# Learned estimates of DFT results for known or invented materials (not first-principles results)

formula & symmetry & case & functional & remark & result \\
\hline
amorphous Si40B32Y28 oxide & - & - & ML-r2SCAN with HSE06's shift & a learned potential made the glass; this method failed a lab check & estimated Tauc gap 6.63 eV \\
Nb3Mg on amorphous HfSiO4 & - & - & ML-r²SCAN & a learned potential made the glass; this method failed a lab check & WF_eff 3.75 eV \\
PtZn/ZnTe(110) Schottky contact & - & - & ML-r2SCAN with HSE06 band edges & this method failed a lab check & n-type SBH 1.14 eV \\
amorphous Al72La21Si7 oxynitride with 94% N & - & - & ML-r2SCAN+rVV10 & a learned potential made the glass & E-modulus 170 GPa \\
potassium sodium gold phosphide (K$_3$Na$_2$AuP$_2$) & P6$_3$/mmc & temperature: 300 & ML-r2SCAN+rVV10 & - & isotopically pure average lattice thermal conductivity at 300 K (r2SCAN, BTE) 1.13 W m-1 K-1 \\
(In,Sr)O$_x$-inserted amorphous SiO$_2$/HfO$_2$ (inserted cations: 50% In, 50% Sr) & - & - & ML-r²SCAN & a learned potential made the glass; this method failed a lab check; the HfO2 is largely crystalline & change in threshold voltage -0.776 V \\
Lu$_3$Al on an amorphous ZrO$_2$ substrate, interfacial oxygen 2 nm⁻² & - & - & ML-r²SCAN & a learned potential made the glass & work of adhesion W$_{ad}$ for rigid separation 4.84 J m⁻² \\
Cs$_4$PrDy$_2$BiS$_8$ & C2/m & - & ML-r²SCAN & 4f levels left out & estimated energy gap 2.65 eV \\